ordered LiNbSe0.5S1.5 [P3m1] / ML-r²SCAN+rVV10 (remark: without LO-TO splitting) / maximum zone-center phonon frequency (no LO-TO splitting) 451 cm^-1
Sb2Te2S [R-3m] / ML-r²SCAN+rVV10 (remark: without LO-TO splitting) / maximum zone-center phonon frequency (no LO-TO splitting) 216 cm^-1
VNi4Sb3O14 [Pm] / ML-r²SCAN+U (remark: without LO-TO splitting) / maximum zone-center phonon frequency (no LO-TO splitting) 841 cm^-1
Lu3Al5O12 [Ia-3d] / ML-r²SCAN (remark: without LO-TO splitting) / maximum zone-center phonon frequency (no LO-TO splitting) 880 cm^-1
YCoGe2 [P6322] / ML-r²SCAN (remark: without LO-TO splitting) / maximum zone-center phonon frequency (no LO-TO splitting) 295 cm^-1
CdZnPdF6 [P-31c] / ML-r²SCAN (remark: without LO-TO splitting) / maximum zone-center phonon frequency (no LO-TO splitting) 483 cm^-1
ZnSbSF5 [P-4] / ML-r²SCAN+U (remark: without LO-TO splitting) / maximum zone-center phonon frequency (no LO-TO splitting) 654 cm^-1
La5Ga2GeTe2 [P4/mmm] / ML-r²SCAN (remark: without LO-TO splitting) / maximum zone-center phonon frequency (no LO-TO splitting) 186 cm^-1
Zn2Se3O8 [R32] / ML-r²SCANh (remark: without LO-TO splitting) / maximum zone-center phonon frequency (no LO-TO splitting) 896 cm^-1
Mg2Ba2TeSe3 [C2] / ML-r²SCAN+rVV10 (remark: without LO-TO splitting) / maximum zone-center phonon frequency (no LO-TO splitting) 304 cm^-1
SrTlSbSe2F2 [Pca21] / ML-r²SCAN+U (remark: without LO-TO splitting) / maximum zone-center phonon frequency (no LO-TO splitting) 322 cm^-1
CuSnGePdF12 [C2/m] / ML-r²SCAN (remark: without LO-TO splitting) / maximum zone-center phonon frequency (no LO-TO splitting) 685 cm^-1